ML-G0W0 with spin-orbit coupling gives orthorhombic Au1 Cs2 Cu1 F8 (space group Immm) an estimated band gap of 4.75 eV.
ML-HSE06 hybrid DFT gives orthorhombic Bi1 La1 Mn2 O6 (space group Pmc2_1) an estimated band gap of 1.02 eV.
ML-HSE06 hybrid DFT predicts that monoclinic Fe3 Mn1 Ni2 O12 Sr2 (space group Pm) has an estimated band gap of 0.19 eV.
ML-HSE06 hybrid DFT gives H4C2Br3O3F3 (space group Cm) an estimated band gap of 5.19 eV.
ML-G0W0 with spin-orbit coupling gives monoclinic Au1 Ir3 La1 O11 Sr3 (space group P2_1/c) an estimated band gap of 0.97 eV.
ML-HSE06 hybrid DFT predicts that monoclinic Cd6 Se8 Sn1 (space group C2/m) has an estimated band gap of 0.27 eV.
ML-HSE06 hybrid DFT predicts that monoclinic Mg1 N2 Sr2 (space group P2) has an estimated band gap of 1.54 eV.
ML-HSE06 hybrid DFT gives hexagonal Ag2 N1 Ni2 Ta1 (space group P6_3/mmc) an estimated band gap of 0.00 eV.
ML-HSE06 hybrid DFT predicts that cubic Cs2 Cu2 F14 Hg1 K1 Sc1 (space group Fm-3m) has an estimated band gap of 3.41 eV.
ML-HSE06 hybrid DFT gives orthorhombic K2 Sn3 Te4 (space group Fddd) an estimated band gap of 1.10 eV.
ML-HSE06 hybrid DFT predicts that GaRh6Cu (space group I4/mmm) has an estimated band gap of 0.00 eV.
ML-HSE06 hybrid DFT gives rhombohedral Ca3 O9 Si2 Zr1 (space group R-3) an estimated band gap of 6.26 eV.
ML-HSE06 with spin-orbit coupling gives tetragonal As5 Au1 Sr8 (space group I-4) an estimated band gap of 1.41 eV.
ML-HSE06 hybrid DFT predicts that K3WF7 (space group Cm) has an estimated band gap of 3.02 eV.
ML-HSE06 hybrid DFT predicts that cubic F3 Fr1 Zn1 (space group Pm-3m) has an estimated band gap of 5.96 eV.
ML-HSE06 hybrid DFT predicts that Sr5O3 (space group Ccce) has an estimated band gap of 0.00 eV.
ML-HSE06 hybrid DFT predicts that cubic Cr1 F6 K3 (space group Fm-3m) has an estimated band gap of 5.93 eV.
ML-HSE06 hybrid DFT predicts that monoclinic Al1 Rb1 Sb2 (space group C2/c) has an estimated band gap of 1.17 eV.
ML-HSE06 hybrid DFT predicts that orthorhombic Al1 Sc3 Se6 (space group Cmc2_1) has an estimated band gap of 2.08 eV.
ML-G0W0 with spin-orbit coupling predicts that orthorhombic In2 O2 Se2 Sr1 (space group F222) has an estimated band gap of 2.77 eV.
ML-HSE06 hybrid DFT predicts that monoclinic C16 S1 Si16 (space group Cm) has an estimated band gap of 2.57 eV.
an ML model of an optimally tuned hybrid with spin-orbit coupling gives rhombohedral Ge1 O10 P2 Sn2 (space group R-3m) an estimated band gap of 5.94 eV.
ML-G0W0 with spin-orbit coupling gives triclinic Cu1 La1 O6 Os1 Sr1 (space group P1) an estimated band gap of 1.57 eV.
ML-HSE06 hybrid DFT predicts that orthorhombic Ba1 O1 Pb1 Te1 (space group Pnma) has an estimated band gap of 2.16 eV.